Approximate values from a learned model for materials that may not exist (not first-principles results)

crystal  space group  theory  interband ε2 (1 eV)
SrAu2Ga3  Cmmm, no. 65  ML-r²SCAN  33.9